compound; theory; remark; material density [g/cc]
Mg-Hf-Zn-La-O-N glass (cation ratio Mg:Hf:Zn:La = 49:31:17:3, N/(N+O) = 0.34); ML-r2SCAN+rVV10; a learned potential made the glass; 6.2
glassy Fe–Ta–Si–P (72 at.% Fe, 10 at.% Ta, 12 at.% Si and 6 at.% P); ML-r2SCAN; a learned potential made the glass; 8.5
Ge-B-O-N glass (cation ratio Ge:B = 89:11, N/(N+O) = 0.3); ML-r2SCAN+rVV10; a learned potential made the glass; 4.1
glassy Cu–La–Nb–B (56 at.% Cu, 20 at.% La, 12 at.% Nb and 12 at.% B); ML-r2SCAN; a learned potential made the glass; 7.5